Estimated by a model fitted to DFT

estimated HSE06 gives Fe replacing a Ge atom paired with a F_i interstitial in rutile GeO2 (remark: shallow levels aren't counted) a (+1/0) level measured from the valence band maximum of 0.71 eV.

ML-HSE06 predicts that a Ge_Ga substitution paired with an extra, interstitial Co atom in β-Ga2O3 in C2/m (remark: shallow levels aren't counted) has a (+3/+2) level measured from the valence band maximum of 2.09 eV.

ML-estimated HSE06 predicts that the P_Hf-Sr_Hf pair in monoclinic HfO2 (remark: shallow levels aren't counted) has a transition level above valence band (+1/-1) of 1.26 eV.

ML-HSE06 predicts that F on Te's site next to Hf on Cd's site in zinc-blende CdTe in F-43m (remark: shallow levels aren't counted) has a transition level above valence band (+1/-1) of 1.51 eV.

ML-predicted HSE06 hybrid DFT predicts that a complex of an interstitial vanadium atom and substitutional Nb on the Zr site in monoclinic ZrO2 (remark: shallow levels aren't counted) has an acceptor ionization energy (0/−1) of 4.48 eV.

ML-HSE06 predicts that a single Sn atom replacing Ti directly beside substitutional Si on the O site in anatase TiO2 in I41/amd (remark: shallow levels aren't counted) has a transition level above valence band (-1/-2) of 3.2 eV.

ML-predicted HSE06 gives the nearest-neighbour configuration of an extra Ni atom between lattice sites and a single I atom replacing N in wurtzite AlN in P63mc (remark: shallow levels aren't counted) a +1/0 level relative to the VBM of 4.56 eV.

surrogate HSE06 gives F on the O site next to Ni substituting for La in rhombohedral LaAlO3 (remark: shallow levels aren't counted) a transition level for 0/-1 relative to the VBM of 4.11 eV.

surrogate HSE06 gives La replacing a Sc atom next to Na substituting for Sc in bixbyite Sc2O3 (remark: shallow levels aren't counted) a transition level above valence band (0/-2) of 1.23 eV.

ML-predicted HSE06 gives Fe substituting for Hf immediately neighbouring the Zr monovacancy in Hf0.5Zr0.5O2 in hafnia's polar orthorhombic form, with Hf and Zr in alternate (001) planes (remark: shallow levels aren't counted) a -1/-2 charge-state transition energy above the VBM of 1.66 eV.

surrogate HSE06 gives a nearest-neighbor pair of substitutional Y on the C sublattice and a Ga_C substitution in 3C-SiC (remark: shallow levels aren't counted) a transition level above valence band (+3/+2) of 0.22 eV.

estimated HSE06 gives C on In's site next to interstitial Cu in zinc-blende InP (remark: shallow levels aren't counted) a +2/0 ionization level above the VBM of 0.77 eV.

ML-HSE06 gives the O_N substitutional defect adjacent to the Na-on-Ga substitution in alpha-GaN (remark: shallow levels aren't counted) a transition level above valence band (+1/0) of 0.19 eV.

ML-predicted HSE06 gives Zn on Ge's site next to a vacancy of Ge in diamond-cubic Ge in Fd-3m (remark: shallow levels aren't counted) a transition level above valence band (-1/-2) of 0.29 eV.

surrogate HSE06 gives the 1NN complex of the Ta_Ca substitutional defect with N occupying one F site in CaF2 in Fm-3m (remark: shallow levels aren't counted) a transition level above valence band (+2/+1) of 3.45 eV.

surrogate HSE06 gives Fe on Si's site next to interstitial Na in α-quartz SiO2 (remark: shallow levels aren't counted) a transition level above valence band (0/-2) of 7.31 eV.

estimated HSE06 gives a single As atom replacing S in the first coordination shell of the Y_W substitutional defect in tungstenite (WS2) in P63/mmc (remark: shallow levels aren't counted) a 0/-1 charge-state transition energy above the VBM of 0.54 eV.

ML-estimated HSE06 gives Al on Sn's site next to Sb on Sn's site in romarchite (SnO) (remark: shallow levels aren't counted) a transition level above valence band (+1/0) of 0.09 eV.

ML-predicted HSE06 predicts that a missing zinc atom beside carbon on the zinc site in wurtzite ZnO (remark: shallow levels aren't counted) has a transition level above valence band (+1/0) of 0.48 eV.

ML-estimated HSE06 predicts that the N_O-F_i pair in rock-salt MgO (remark: shallow levels aren't counted) has an energy of the +2/+1 transition above the valence band top of 1.22 eV.

ML-HSE06 predicts that Al on In's site next to Mn on Zn's site in InGaZnO4 in P2/m (an ordered alloy) (remark: shallow levels aren't counted) has a +1/0 thermodynamic level (from VBM) of 1.2 eV.

ML-HSE06 gives a missing O atom beside Sr in place of one In atom in c-In2O3 (remark: shallow levels aren't counted) a location of ε(+2/+1) above the valence band edge of 0.09 eV.

ML-HSE06 predicts that the Se_O-H_i pair in θ-Al2O3 (remark: shallow levels aren't counted) has a transition level above valence band (+2/+1) of 0.72 eV.

ML-HSE06 predicts that Zn on Cu's site next to a vacancy of O in Cu2O in Pn-3m (remark: shallow levels aren't counted) has a ε(0/-1) referenced to the valence band edge of 1.92 eV.